Values estimated by a neural network for materials that may not exist (not calculations).

formula  symmetry  system  theory  remark  result
Li3O20P4TaTe3  P-1, #2  -  ML-r²SCAN  -  hole mass 4.9 m_e
KLiNaP  P-3m1, #164  -  ML-r²SCAN  -  estimated band gap 1.12 eV
BaTiO3/AgTaxNb1−xO3 (x = 0.5) heterostructure, strained to CaGeO3 (001)  -  -  an ML model of a dielectric-dependent hybrid+SOC  this method failed a lab check  hole barrier from the first layer into the second -0.56 eV
amorphous SiO2/HfO2 with an oxide layer of 50% Ga and 50% Lu  -  -  ML-r²SCAN  a learned potential made the glass; this method failed a lab check; the HfO2 is largely crystalline  threshold shift -0.078 V
amorphous Sb55La45 oxynitride with 12% N  -  -  ML-HSE  a learned potential made the glass  estimated gap with tail states 3.51 eV
Al2LaMg3 (11-21)  P6/mmm, #191  -  ML-r²SCAN  -  surface energy 0.91 J/m²
PtSbSc (100)  F-43m, #216  from the bulk band edges  ML-HSE  -  ionization potential 4.07 eV
glassy Fe0.56Nb0.08Si0.21B0.15  -  -  ML-r²SCAN  a learned potential made the glass  density 6.76 g/cm³
Ga(010) on CeO2(110)  -  -  ML-r2SCAN+rVV10  this method failed a lab check  work of separation 1.46 J/m²
GaNi2Te3  P-3m1, #164  -  ML-r2SCAN+rVV10  -  bulk modulus 51.5 GPa
BaLa2Ni2Te  P-6m2, #187  -  ML-r²SCAN  -  bulk modulus 47.0 GPa
Sr0.38Al0.32Si0.3O1.46 glass  -  -  an ML model of a learned potential  -  density 3.38 g/cm³
Sm3Sb5O12  I-43m  -  ML-HSE  4f levels left out  estimated band gap 4.28 eV
SrTiO3/La0.5Bi0.5In0.5Y0.5O3 heterostructure, strained to PbZr0.5Hf0.5O3 (001)  -  -  an ML model of a dielectric-dependent hybrid+SOC  this method failed a lab check  electron barrier from the first layer into the second 1.21 eV
Ca2InMoO6  P21/c  In and Ca on each other's sites, charge: 0  ML-r2SCAN+U  -  energy to exchange two nearby atoms 0.89 eV
La2TeS2  R-3m  temperature: 300  ML-r2SCAN+rVV10  -  mean lattice thermal conductivity with one isotope of each element at 300 K by the Boltzmann equation in r2SCAN 3.7 W/(m K)
fcc Mg  -  P at infinite dilution  ML-r²SCAN  -  heat of solution from its element -0.66 eV
Be(0001) on La2O3(0001) (A-type sesquioxide structure)  -  -  ML-r2SCAN+rVV10 with HSE06 band edges  -  electron barrier 2.31 eV
SrLuGa2  P4/mmm  -  ML-r²SCAN  -  plasma frequency 4.91 eV
Al3AsS3  Cm, #8  at a temperature of 300 K  ML-r2SCAN+rVV10  -  isotopically pure lattice thermal conductivity 17.5 W/(m K)
Ti2Pd3 on top of diamond(111)  -  -  ML-r2SCAN with HSE06 band edges  this method failed a lab check  electron barrier 3.91 eV
SiO2(001) [I-42d] deposited on cubic CsAu(110)  -  -  ML-r2SCAN+rVV10 with HSE06 band edges  -  valence offset (film less substrate) -4.90 eV
Be2GeP4Sn  I-4, #82  -  ML-r²SCAN  -  static dielectric constant 11.3
Hf0.43Si0.36Zr0.21O2 glass  -  -  ML-r2SCAN+rVV10  a learned potential made the glass  density 5.93 g/cm³